Estimates, from a fitted model

The ML-estimated thermal conductivity of ErAgS2 (room temperature) is 1.14 W/m·K. Na6Ga2NiSb2Se12 has an ML-estimated thermal conductivity that is 0.57 W/(m K).